ML-DFT (r2SCAN) gives Pt5GeAs [P4/mmm, #123] a mean sound speed of 1.4 km/s.